Rough figures, taken from calculations and perturbed at random

According to approximate HSE, a Be–vacancy defect pair (BeB–VN) in hexagonal boron nitride has a binding energy (positive if bound) for (Be_B-V_N)⁰ from Be_B⁻¹ + V_N⁺¹ of 2.75 eV.
At the approximate HSE level, diffusion of interstitial Co in hexagonal lanthanum sesquioxide (charge state +1, unpaired electrons: 2) shows a ΔE_m for migration in the (0 0 1) plane of 0.85 eV.
According to approximate HSE, an Al–Si defect pair (AlSi–SiN) in β-trisilicon tetranitride has a binding energy (positive if bound) for n-type limit, E_F = E_c of -1 eV.
At the approximate HSE level, a Si–F defect pair (Si_Ga–F_i) in wurtzite gallium mononitride in P63mc (remark: Si_Ga–F_i(+2) can rearrange into a lower defect) shows a charge-state transition level (+2/0) referenced to the VBM of 0.31 eV.